Values estimated by a neural network (not first-principles results).

Within ML-r²SCAN, Ge6Te4As2Se5 in P2_12_12, no. 18 is found to have a hole mass of 0.9 m_e. As in Cu at 850 K was studied in ML-r²SCAN, where its free energy of segregation to grain boundaries equals -0.6 eV. Within ML-r2SCAN+rVV10 with HSE06 band edges, ML MoSe2 contacted by ZrC(100) (remark: this method failed a lab check) is found to have an electron barrier of 0.3 eV. Within an ML model of a dielectric-dependent hybrid + SOC, SrTiO3/K0.5Na0.5SbO3 on La0.5Bi0.5Ga0.25Sc0.75O3(001) (remark: this method failed a lab check) is found to have an electron barrier from the first layer into the second of -2.1 eV. Ag3PSe4(010) on top of cubic GeTe(111) was studied in ML-r2SCAN+rVV10 with HSE06 band edges, where its valence offset (film less substrate) equals -1.2 eV. Within ML-r²SCAN, FrCuSnF6 in P4_122, no. 91 is found to have a static dielectric constant of 8. Within ML-HSE06 + SOC, In0.125Al0.125Ga0.75As/In0.3125Ga0.6875As0.8125P0.1875, pseudomorphic on GaAs(001) (remark: this method failed a lab check) is found to have an electron barrier from the first layer into the second of -0.2 eV. Within ML-r2SCAN+D3, melt-quenched amorphous Ge–Si–S (6 at.% Ge, 19 at.% Si and 75 at.% S) (remark: a learned potential made the glass) is found to have a formation energy of -0.4 eV/atom.